{"formula": "cubic ScF3(110) on cubic ScNiBi(100)", "xc": "ML-r2SCAN+rVV10", "interface dipole (ID) [eV]": 1.7}
{"formula": "P-3m1 HfSe2(0001) on Fm-3m CaSe(100)", "xc": "ML-r2SCAN+rVV10", "interface dipole (ID) [eV]": 0.3}
{"formula": "tetragonal Ni3P(110) on sillenite Bi12SiO20(110)", "xc": "ML-r2SCAN+rVV10", "interface dipole (ID) [eV]": 0.8}
{"formula": "R-3c GaF3(11-20) on F-43m GaN(110)", "xc": "ML-r2SCAN+rVV10", "interface dipole (ID) [eV]": 2.5}
{"formula": "P-3m1 CaCd2P2(10-11) on Pnma TaVO5(100)", "xc": "ML-r2SCAN+rVV10", "interface dipole (ID) [eV]": -1.9}
{"formula": "Fm-3m CaO(100) on P-62m CaAgP(10-10)", "xc": "ML-r2SCAN+rVV10", "interface dipole (ID) [eV]": -1.7}
{"formula": "tetragonal PrOI(001) on monoclinic SrAl4O7(100)", "xc": "ML-r2SCAN+rVV10", "interface dipole (ID) [eV]": 0.0}
{"formula": "rhombohedral Al6Ge5(11-20) on tetragonal Sr4As2O(001)", "xc": "ML-r2SCAN+rVV10", "interface dipole (ID) [eV]": 2.0}
{"formula": "Fm-3m TiN(100) on Pnnm OsAs2(010)", "xc": "ML-r2SCAN+rVV10", "interface dipole (ID) [eV]": -2.1}
{"formula": "cubic KCl(110) on orthorhombic AlGaN2(100) [wurtzite (11-20)]", "xc": "ML-r2SCAN+rVV10", "interface dipole (ID) [eV]": -2.0}
{"formula": "cubic LuNiSb(110) on tetragonal TeO2(101)", "xc": "ML-r2SCAN+rVV10", "interface dipole (ID) [eV]": -0.4}
{"formula": "Pbcm PbO(100) on Pm-3m K3AuO(100), fit 2", "xc": "ML-r2SCAN+rVV10", "interface dipole (ID) [eV]": 0.7}
{"formula": "tetragonal SnO2(110) on tetragonal CdSiAs2(110)", "xc": "ML-r2SCAN+rVV10", "interface dipole (ID) [eV]": 0.8}
{"formula": "cubic CdTe(110) on hexagonal WS2(0001)", "xc": "ML-r2SCAN+rVV10", "interface dipole (ID) [eV]": 0.0}
{"formula": "tetragonal CaO2(001) on rhombohedral Ga2O3(0001), lattice match 2", "xc": "ML-r2SCAN+rVV10", "interface dipole (ID) [eV]": -1.1}
{"formula": "cubic SrMg(100) on orthorhombic BaCO3(001), lattice match 4", "xc": "ML-r2SCAN+rVV10", "interface dipole (ID) [eV]": 3.0}
{"formula": "F-43m GaSb(110) on P-3m1 HfSe2(0001)", "xc": "ML-r2SCAN+rVV10", "interface dipole (ID) [eV]": -0.3}
{"formula": "L12 ThRh3(100) on hexagonal LiO(11-20)", "xc": "ML-r2SCAN+rVV10", "interface dipole (ID) [eV]": 0.9}
{"formula": "tetragonal ZrO2(101) on rhombohedral LiCoO2(0001)", "xc": "ML-r2SCAN+rVV10", "interface dipole (ID) [eV]": 1.0}
{"formula": "tetragonal NbP(001) on rhombohedral RbHoSe2(0001), lattice match 2", "xc": "ML-r2SCAN+rVV10", "interface dipole (ID) [eV]": 2.6}
{"formula": "cubic RbMnF3(100) on cubic GaAs(111)B", "xc": "ML-r2SCAN+rVV10", "interface dipole (ID) [eV]": -0.4}
{"formula": "orthorhombic NdRhO3(100) on cubic SnTe(100)", "xc": "ML-r2SCAN+rVV10", "interface dipole (ID) [eV]": -0.1}
{"formula": "trigonal SnS2(0001) on tetragonal AlInAs2(100) [zincblende (110)]", "xc": "ML-r2SCAN+rVV10", "interface dipole (ID) [eV]": 0.3}
{"formula": "bcc K(111) on cubic Ge(111)", "xc": "ML-r2SCAN+rVV10", "interface dipole (ID) [eV]": -2.7}